These calculated values have been blurred a little, so none is exact.

According to approximate r2SCAN+rVV10 with HSE06 band edges, the valence band step from WS2 to BiTeCl for a tungsten disulfide/bismuth tellurochloride van der Waals heterostructure (remark: this method failed a lab check: barrier for holes) equals -1.0 eV.
Within approximate r2SCAN+rVV10 with HSE06 band edges, the valence band step from TeO2 to HfS3 for a tellurium dioxide/hafnium trisulfide van der Waals heterostructure (remark: this method failed a lab check: barrier for holes) comes to about -0.21 eV.
The approximate r2SCAN+rVV10 with HSE06 band edges prediction for the valence band step from SnSe2 to Bi2Te2S of a tin diselenide/Bi2Te2S van der Waals heterostructure (remark: this method failed a lab check: barrier for holes) is about 0.52 eV.
Density functional theory with approximate r2SCAN+rVV10 with HSE06 band edges puts the valence band step from PtSTe to HfSSe for a PtSTe/HfSSe van der Waals heterostructure (remark: this method failed a lab check: barrier for holes) at about -0.89 eV.
In the approximate r2SCAN+rVV10 with HSE06 band edges description of a Bi2Te2S/tin disulfide van der Waals heterostructure (remark: this method failed a lab check: barrier for holes), the valence band step from Bi2Te2S to SnS2 is about -2.1 eV.
In the case of an indium monoselenide/Bi2Te2S van der Waals heterostructure (remark: this method failed a lab check: barrier for holes), the valence band step from InSe to Bi2Te2S from approximate r2SCAN+rVV10 with HSE06 band edges is 0.29 eV.
For a system consisting of HfSe2 on HfSeS (remark: this method failed a lab check: barrier for holes), the approximate r2SCAN+rVV10 with HSE06 band edges valence band step from HfSe2 to HfSeS is -0.24 eV.
In approximate r2SCAN+rVV10 with HSE06 band edges, the valence band step from InOBr to Mo0.5W0.5S2 associated with an indium oxybromide/Mo0.5W0.5S2 van der Waals heterostructure (remark: this method failed a lab check: barrier for holes) is 1.9 eV.
The approximate r2SCAN+rVV10 with HSE06 band edges number for the valence band step from LaOBr to WTeS of a lanthanum oxybromide/WTeS van der Waals heterostructure (remark: this method failed a lab check: barrier for holes) is 2.14 eV.
If you need the valence band step from ZrS2 to WSeTe for a zirconium disulfide/WSeTe van der Waals heterostructure (remark: unreliable, as it has next to no gap; this method failed a lab check: barrier for holes), approximate r2SCAN+rVV10 with HSE06 band edges gives 1.6 eV.
System: MoSeTe on WTe2 (remark: this method failed a lab check: barrier for holes); functional: approximate r2SCAN+rVV10 with HSE06 band edges; valence band step from MoSeTe to WTe2: about 0.0 eV.
At the approximate r2SCAN+rVV10 with HSE06 band edges level, the valence band step from WTe2 to PtS2 for WTe2 on PtS2 (remark: this method failed a lab check: barrier for holes) is about -2.10 eV.
